Estimates, from a fitted model

Columns: ML-estimated energy gap [electron volts]; ML-estimated volume per atom [Å^3]; ML-estimated characteristic Debye temperature [K]; ML-estimated heat conductivity [W/mK]; ML-estimated energy of formation [eV atom⁻¹]
La6Sb3S14 | 2.0 24 260 1.04 -1.71
Li2Zn3Se4O12 | 5.0 13.6 308 1.40 -1.43
Zn0.92Yb0.08Se | 2.4 23 252 4.19 -0.94
Li1.6Ag0.4ZrSeO6 | 3.7 12.3 426 1.71 -2.09
Na2CrTaI2O12 | 2.7 14.4 284 1.21 -1.43
K0.98Rb0.02NbSe2O7 | 4.0 15.6 299 1.48 -1.76
OsBi0.8Sb0.2S | 0.62 19.3 308 4.36 -0.20
Na3SBr | 3.5 25 288 2.13 -1.47